| Crystal | Space group | Method | Remark | Result |
|---|---|---|---|---|
| In0.375Ga0.625As0.0625Sb0.9375/In0.8125Al0.0625Ga0.125As on InAs(001) | - | ML-HSE06 + SOC | this method failed a lab check | Ec(In₀.₈₁₂₅Al₀.₀₆₂₅Ga₀.₁₂₅As) - Ec(In₀.₃₇₅Ga₀.₆₂₅As₀.₀₆₂₅Sb₀.₉₃₇₅) -0.64 eV |
| Rh₃Ge | Pmmn | ML-r2SCAN, quasi-harmonic to first order | - | mean linear thermal expansion coefficient at 300 K from r2SCAN 10.6 ppm/°C |
| amorphous Ta₀.₈Nb₀.₂O₂.₅/monolayer MoTe₂ | - | ML-r2SCAN with hybrid band edges | a learned potential made the glass; this method failed a lab check | electron tunneling barrier 0.21 eV |
| LuPd(110) (Pm-3m) on Nb₂O₅(001) (C2/c) | - | ML-r2SCAN+rVV10 | this method failed a lab check | interfacial work of separation 2.35 J m⁻² |